Estimates, from a fitted model

Table. ML-estimated formation enthalpy [eV/atom].
GdO2 is -3.28
NiCl3 is -0.82
Cr2MnGe is -0.17
Br2FTb is -2.94
Mn1.23Al0.77 is -0.25
LaNiF4 is -3.38
Ni7Rh is -0.02
Mg(CoS2)2 is -0.77
AuP2 is -0.13
Cu3VSe3 is -0.43
Mg5Ge3 is -0.32
Ga5B2 is 0.00
BaPdO2 (space group Pmna, orthorhombic) is -1.88
Er3Ga5 is -0.70
SrSiF6 is -3.81
Hf6H2O13 is -3.43